Estimates, from a fitted model

Each compound, then its ML-estimated band gap [electron volts]
LuMo2NaO6 | 0.91
Se3Sr | 1.55
Li2.4Na3.6MgS4 | 3.96
LiZn2BBr2O3 | 6.00
GeTe6Tl8 | 0.50
AsCuNa2 | 1.12
CsH2(BrO3)3 | 5.23
La2Ga0.33Si0.06Sb0.94S5 | 1.95
Nb4O11Pb [#146] | 3.15
CrFeO6Pr2 | 1.86
Ca2GaInO5 | 4.04
BaP4 | 1.70
Cs2Na0.15Pb0.85O3 | 2.29
Zn2SiS3 | 2.91
Ga2Ni4Se8Zn | 1.01
Co2F9Rb3 | 2.70
BaFe2Ga2O7 | 2.63
AsO6ScSr2 [#14] | 3.99
Br2O4Te | 2.54
BrCl2RbSn [#221] | 2.40
GaGeLiS4 | 3.39
Sr2Ca13S15 | 4.31
Ag2Al2BaS4Se | 2.80
GaBi2H15C5Cl4 | 3.02
Ti0.95Re0.05SnO3 | 1.73
NiO2Sc | 2.02
MnCu0.4Ag0.6Sb | 0.46
CsS3TlZr | 1.87
BiFe0.97Ni0.03O3 [R3c] | 2.24
Fe3In2Si3 | 0.19
Ge0.83Nb0.155S1.9O0.1 | 2.44
Ca4HfN4 | 2.09